Estimates for ideal, clean interfaces

When a Fe3C(010) (Pnma)/Ge(110) (Fd-3m) junction is calculated with ML-predicted r2SCAN+rVV10 (remark: this method failed a lab check: work of separation), the separation work is 3.03 J m⁻².
We ran ML-predicted r2SCAN+rVV10 on C2/m BiSe2(10-1) on P4/nmm LaOF(101) and found that its separation work is 0.52 J m⁻².
We ran ML-predicted r2SCAN+rVV10 on a Cu(001) coating on LaOBr(001) (remark: this method failed a lab check: a work of adhesion's change between two substrates) and found that its ideal work of separation (W_sep) is 0.45 J m⁻².
When Li(110) on IrO2(110) (rutile structure) is calculated with ML-predicted r2SCAN+rVV10 (remark: this method has passed no lab check, and failed one on pairs that react), the ideal work of separation (W_sep) is 3.49 J m⁻².
We ran ML-predicted r2SCAN+rVV10 on Pm-3m ScPd3(110) on F-43m GaAs(110) (remark: this method failed a lab check: work of separation) and found that its separation work is 2.22 J m⁻².
We ran ML-predicted r2SCAN+rVV10 on P-31c Ti3O(0001) on C2/m In2Ge2O7(010) (remark: this method failed a lab check: work of separation) and found that its separation work is 3.93 J m⁻².
When a W(110) (Im-3m)/FeGa3(101) (P42/mnm) junction is calculated with ML-predicted r2SCAN+rVV10 (remark: this method failed a lab check: work of separation), the separation work is 3.91 J m⁻².
When a ZnO2H2(001) (P212121)/Ca2Al2O5(010) (Ima2) junction is calculated with ML-predicted r2SCAN+rVV10, the separation work is 1.89 J m⁻².
We ran ML-predicted r2SCAN+rVV10 on P63/mmc Hf2S(0001) on I-42d AgAlSe2(101) (remark: this method failed a lab check: work of separation) and found that its separation work is 2.55 J m⁻².
We ran ML-predicted r2SCAN+rVV10 on an AgCu2PS4(010) (Pmn21)/MgTe(10-10) (P63mc) junction and found that its separation work is 0.46 J m⁻².
When a MgV2O6(001) (C2/m)/BaAu2O4(101) (I41/a) junction is calculated with ML-predicted r2SCAN+rVV10, the separation work is 1.29 J m⁻².
When Pbcn Mo2C(010) on Fm-3m Al(110) is calculated with ML-predicted r2SCAN+rVV10, the separation work is 3.96 J m⁻².
When a WSi2(110) (I4/mmm)/MgPd(100) (Pm-3m) junction is calculated with ML-predicted r2SCAN+rVV10, the separation work is 3.31 J m⁻².
When an Ag(110) (Fm-3m)/ZrSi2(001) (Cmcm) junction is calculated with ML-predicted r2SCAN+rVV10, the separation work is 1.97 J m⁻².
We ran ML-predicted r2SCAN+rVV10 on a Be(0001) (P63/mmc)/Pd3Te2(110) (Cmcm) junction and found that its separation work is 2.4 J m⁻².
When Fddd TiSi2(010) on Fd-3m LiZn(110) is calculated with ML-predicted r2SCAN+rVV10, the separation work is 2.16 J m⁻².
We ran ML-predicted r2SCAN+rVV10 on Pt(111) on B-ended NbB2(0001) (aluminium diboride structure) (remark: this method has passed no lab check, and failed one on pairs that react) and found that its ideal work of separation (W_sep) is 4.05 J m⁻².
When a CaH2(011) (Pnma)/Cu2MgSiS4(010) (Pmn21) junction is calculated with ML-predicted r2SCAN+rVV10, the separation work is 0.94 J m⁻².
When Cmcm TiSi2(021) on Pnma Pt2Ge3(100) is calculated with ML-predicted r2SCAN+rVV10, the separation work is 2.82 J m⁻².
We ran ML-predicted r2SCAN+rVV10 on P-6m2 WN(0001) on Fm-3m K2Pt(111) (remark: this method failed a lab check: work of separation) and found that its separation work is 1.47 J m⁻².
We ran ML-predicted r2SCAN+rVV10 on I4/mmm Hf3Te2(001) on R-3m Sb(0001) and found that its separation work is 0.33 J m⁻².
When Pm-3n V3Si(100) on Pm-3m LuMg(100) is calculated with ML-predicted r2SCAN+rVV10, the separation work is 3.11 J m⁻².
When a Zr5Si3(10-10) (P63/mcm)/ZrB2(0001) (P6/mmm) junction is calculated with ML-predicted r2SCAN+rVV10, the separation work is 5.14 J m⁻².
When a Hf(0001) coating on NbN(110) is calculated with ML-predicted r2SCAN+rVV10 (remark: this method has passed no lab check, and failed one on pairs that react), the ideal work of separation (W_sep) is 4.25 J m⁻².
We ran ML-predicted r2SCAN+rVV10 on R-3m Bi4Se3(0001) on P-3m1 ZrS2(0001) (remark: this method failed a lab check: work of separation) and found that its separation work is 0.35 J m⁻².
When a WP2(010) (Cmc21)/La(0001) (P63/mmc) junction is calculated with ML-predicted r2SCAN+rVV10, the separation work is 2.97 J m⁻².
We ran ML-predicted r2SCAN+rVV10 on Fm-3m Ag(110) on P-3m1 CaMg2Sb2(0001) (remark: this method failed a lab check: work of separation) and found that its separation work is 1.46 J m⁻².
We ran ML-predicted r2SCAN+rVV10 on a Nb3B2(110) (P4/mbm)/BiF3(010) (Pnma) junction (remark: this method failed a lab check: work of separation) and found that its separation work is 2.03 J m⁻².
We ran ML-predicted r2SCAN+rVV10 on an Ir2P(111) (Fm-3m)/Pt2Si3(0001) (P63/mmc) junction and found that its separation work is 3.98 J m⁻².
When Fm-3m Ag(100) on R-3m MgAl2Se4(0001) is calculated with ML-predicted r2SCAN+rVV10 (remark: this method failed a lab check: work of separation), the separation work is 0.46 J m⁻².
When a Pd(001) coating on WO3(−101) is calculated with ML-predicted r2SCAN+rVV10 (remark: this method failed a lab check: a work of adhesion's change between two substrates), the ideal work of separation (W_sep) is 0.65 J m⁻².
We ran ML-predicted r2SCAN+rVV10 on Fm-3m GdSb(100) on Fm-3m Th(111) and found that its separation work is 2.29 J m⁻².